Estimates, from a fitted model

compound | ML-estimated band gap energy [eV]
In2FeS3.15Se0.85: 1.3
NdH2NO5: 4.6
Ni0.99Cu0.01Li2O2: 2.3
Tb2GeI2: 0.40
BaV2SnS8: 1.4
HoFe0.46Cr0.54O3: 1.9
Fe0.2Mn0.8Se: 2.2
Mg5Au3O9F: 2.5
Ba2CoSi2S7: 2.7
RhAsS4: 1.4
Zn0.95Ga0.04P0.05Se0.96: 2.5
SrY2Ge3O10: 5.1
As0.04P0.96: 0.51
Bi0.24B0.1Sb1.7S2.96: 1.5
Rb2SiB4O9: 6.9
Ti0.34Zr0.66O2: 3.7
KRb2NbTe4: 1.7
HoH6C3O9: 4.5
Sm3Ge0.5Si0.5S6Cl: 2.7
Ba2CoAg12Br2O14: 1.6
Ag3SBr0.9I0.1: 1.1
Sr0.9Ba0.1H2C2O4: 5.0
BaCsLaSe3: 3.1
SiB: 1.4